Rough figures, taken from calculations and perturbed at random.

If approximate HSE06 hybrid DFT is used for the interface of InAs on GaSb(001), the resulting CBO (InAs − GaSb) is -0.95 eV.
Note that the approximate HSE06 hybrid DFT pair binding energy for neutral defects (energy released on pairing) for B_Ga-Sc_Ga in wurtzite GaN (No. 186) is about -0.09 eV.
For reference, the approximate HSE06 hybrid DFT energy to transfer the dopant from the In0.25Ga0.75As interior to the interface for N in place of As at the interface of In0.25Ga0.75As on GaAs(001) (1.56×10¹⁴ per cm²) is 0.00 eV.
The E(4+/3+) - E_VBM obtained with approximate r2SCAN meta-GGA for N on O's site next to Si on Zr's site in monoclinic ZrO2 (P21/c) (remark: N_O–Si_Zr(+4) has rearranged away from the named sites) is 0.66 eV.
The VBO (first layer − the second layer) for Mg0.0625Cd0.0625Zn0.875O/ZnO (substrate: GaN(10−10)) (remark: this method failed a lab check: barrier for holes), according to approximate HSE06 + SOC, is about -0.2 eV.
Property: electron barrier height shift; system: substitutional Ga on Si site 4 (6 Ti, 2 Ge and 2 Si neighbors) in the amorphous Ti0.62(Si,Ge)0.38 contact layer on Si0.5Ge0.5 (sample 4); approximate HSE06 + SOC value: 0.03 eV.
Using approximate r2SCAN meta-GGA, we find that the migration barrier for 3D percolation for diffusion of interstitial N in bixbyite Y2O3 (No. 206, charge state -3) (remark: In r2SCAN a form with the displaced host atom further from the guest, or the host further rearranged, lies up to 0.3 eV below the lowest compact form) is about 2.21 eV.
